calcium iron gallium germanide Ca2Fe3GaGe4 (No. 115) by ML-r2SCAN meta-GGA -> plasma frequency 1.92 eV